Estimates for ideal, clean interfaces

With ML-r2SCAN+rVV10, we obtain for the orthorhombic RbO (001)/antifluorite K₂Te (110) interface a work of separation (WoS) of 0.23 J/m^2.
With ML-r2SCAN+rVV10, we obtain for the cubic LaH₂ (110)/tetragonal ZnCN₂ (110) interface (remark: this method failed a lab check: work of separation) a work of separation (WoS) of 1.2 J/m^2.
Calculations on the hexagonal SrPd₅ (11-21)/rhombohedral Ni₃C (01-12) interface with ML-r2SCAN+rVV10 yield a work of separation (WoS) of 3.54 J/m^2.
Calculations on the hexagonal Be (0001)/rhombohedral Pd₂₀Te₇ (11-20) interface with ML-r2SCAN+rVV10 yield a work of separation (WoS) of 2.7 J/m^2.
With ML-r2SCAN+rVV10, we obtain for the TaN (10-11) [P-62m]/B2 VTc (100) interface a work of separation (WoS) of 4.78 J/m^2.
Calculations on the zinc-blende BeTe (111)B/trigonal MgBe₂N₂ (0001) interface with ML-r2SCAN+rVV10 yield a work of separation (WoS) of 0.78 J/m^2.
With ML-r2SCAN+rVV10, we obtain for the L12 VIr₃ (100)/rhombohedral GeSb₂Te₄ (0001) interface (remark: this method failed a lab check: work of separation) a work of separation (WoS) of 2.14 J/m^2.
With ML-r2SCAN+rVV10, we obtain for the hexagonal ZrB₂ (11-20)/trigonal BaMg₂As₂ (10-11) interface (remark: this method failed a lab check: work of separation) a work of separation (WoS) of 1.36 J/m^2.
With ML-r2SCAN+rVV10, we obtain for the trigonal PtSe₂ (0001)/trigonal SnSe₂ (0001) interface (remark: this method failed a lab check: work of separation) a work of separation (WoS) of 0.37 J/m^2.
With ML-r2SCAN+rVV10, we obtain for the tetragonal WSi₂ (101)/rhombohedral RbErS₂ (10-14) interface (remark: this method failed a lab check: work of separation) a work of separation (WoS) of 0.78 J/m^2.
With ML-r2SCAN+rVV10, we obtain for P63/mmc Tb(10-10) on P2/c YTaO4(001) (remark: this method failed a lab check: work of separation) a work of separation (WoS) of 1.62 J/m^2.
With ML-r2SCAN+rVV10, we obtain for the cubic LaMg₂ (100)/hexagonal Dy (0001) interface a work of separation (WoS) of 2.01 J/m^2.
With ML-r2SCAN+rVV10, we obtain for the hexagonal CdSe (11-20)/orthorhombic K₂PtS₂ (001) interface a work of separation (WoS) of 0.29 J/m^2.
Calculations on the cubic SrTiO₃ (110)/orthorhombic PtO₂ (100) interface with ML-r2SCAN+rVV10 yield a work of separation (WoS) of 2.11 J/m^2.
Calculations on Fm-3m Rh(110) on Pnma SrZrO3(010) with ML-r2SCAN+rVV10 (remark: this method failed a lab check: work of separation) yield a work of separation (WoS) of 1.75 J/m^2.
With ML-r2SCAN+rVV10, we obtain for the 1T-PtTe₂ (0001)/cubic ZrMo₂ (111) interface a work of separation (WoS) of 2.73 J/m^2.